formula, functional, remark, Young's modulus E [GPa]
Sr0.75Si0.2Sc0.05O1.23 glass, ML-r2SCAN+rVV10, a learned potential made the glass, 60
Sn0.7In0.13Al0.11Ga0.06O1.85 glass, ML-r2SCAN+rVV10, a learned potential made the glass, 131
amorphous As86Sn10Ga4 oxide, ML-r2SCAN+rVV10, a learned potential made the glass, 49
"hafnium aluminum yttrium oxynitride glass (Al/(Hf+Al+Y) = 0.29, Y/(Hf+Al+Y) = 0.28, N/(N+O) = 0.29)", ML-r2SCAN+rVV10, a learned potential made the glass, 141
Al0.58Si0.25B0.12Sr0.05O1.6 glass, ML-r2SCAN+rVV10, a learned potential made the glass, 97
Ge0.24Sb0.3Te0.46 glass, ML-r2SCAN+rVV10, a learned potential made the glass, 26
amorphous Al54Sr46 oxide, ML-r2SCAN+rVV10, a learned potential made the glass, 78
Sb0.07Te0.44Se0.03S0.46 glass, ML-r2SCAN+rVV10, a learned potential made the glass, 17
amorphous Ge45Al34Si11N10 oxide, ML-r2SCAN+rVV10, a learned potential made the glass, 75
La0.57Hf0.37Al0.06O1.69 glass, ML-r2SCAN+rVV10, a learned potential made the glass, 99
amorphous P63Al22Sr15 oxide, ML-r2SCAN+rVV10, a learned potential made the glass, 53
amorphous Fe66B24Zr10, ML-DFT (r2SCAN), a learned potential made the glass; the modulus is about 15% above a fully relaxed glass's, 166
amorphous Ti73W21Ni6, ML-DFT (r2SCAN), a learned potential made the glass; the modulus is about 15% above a fully relaxed glass's, 101
amorphous Fe51Si49 oxynitride with 45% N, ML-r2SCAN+rVV10, a learned potential made the glass, 127
amorphous Zr72Mg28 oxide, ML-r2SCAN+rVV10, a learned potential made the glass, 138
"boron-carbon-nitrogen-hydrogen glass (19 at.% B, 52 at.% C, 10 at.% N and 19 at.% H, 2.766 g/cm3)", ML-r2SCAN+rVV10, a learned potential made the glass, 469
Si0.49Nb0.32Hf0.19O2.16 glass, ML-r2SCAN+rVV10, a learned potential made the glass, 68
Zr0.78Si0.07H0.15 glass (2.128 g/cm3), ML-r2SCAN+rVV10, a learned potential made the glass, 83
"silicon aluminum yttrium oxynitride glass (Al/(Si+Al+Y) = 0.34, Y/(Si+Al+Y) = 0.13, N/(N+O) = 0.65)", ML-r2SCAN+rVV10, a learned potential made the glass, 182
amorphous In72Sr28 oxynitride with 35% N, ML-r2SCAN+rVV10, a learned potential made the glass, 78
Hf0.8B0.14Ge0.06O1.93 glass, ML-r2SCAN+rVV10, a learned potential made the glass, 135
Te0.6Al0.4O1.8 glass, ML-r2SCAN+rVV10, a learned potential made the glass, 59
glassy Co0.27Fe0.26Hf0.07B0.4, ML-DFT (r2SCAN), a learned potential made the glass; the modulus is about 15% above a fully relaxed glass's, 216
amorphous Si86Ti14 oxide, ML-r2SCAN+rVV10, a learned potential made the glass, 63